## LaZnGe [I4_1md, No. 109]
ML-r²SCAN results
room-temperature resistivity: 78 uOhm cm

## Mo, dilute-limit Ti incorporation
ML-r²SCAN results
E_sol relative to the pure solute element: -0.98 eV

## Zn(0001) on CaTiO3(100)
ML-r²SCAN+rVV10 with HSE06 band edges results
n-type Schottky barrier height: 0.19 eV

## Ca5(BO3)3F [Cm, No. 8], F hopping between interstitial positions, ion charge: -1, path: the easiest
ML-r²SCAN on a learned potential's paths results
migration energy: 0.11 eV

## β-Ga1.5Al0.5O3/β-ScBO3 interface on a (−201) β-AlGaO3 substrate
an ML model of a dielectric-dependent hybrid+SOC results
remark: this method failed a lab check
valence band discontinuity ΔEv (positive if higher in β-Al0.5Ga1.5O3): -0.03 eV

## Na(110) on MgWO4(−111)
ML-r²SCAN+rVV10 with HSE06 band edges results
n-type Schottky barrier height: 0.29 eV

## BeZnSi2P4 [I-4], C on P's site, in the growth that favours it most
ML-r²SCAN with HSE06 band edges results
remark: further charges may be stable
defect formation energy with EF halfway between the VBM and CBM: 1.58 eV

## Rb5W3 [P6_3/mcm, No. 193]
ML-r²SCAN results
shear modulus G: 5.9 GPa

## Sr8Sn7TeO24 [P-1]
ML-r²SCAN results
E_f: -2.38 eV/atom

## NaWSi2 [C2/m, No. 12]
ML-r²SCAN results
shear modulus G: 44.1 GPa

## amorphous S0.31Sr0.3Si0.24Te0.15
ML-r²SCAN+rVV10 results
remark: a learned potential made the glass
E: 30.9 GPa

## Rh in Cu at 400 K
ML-r²SCAN results
intergranular segregation free energy: -0.14 eV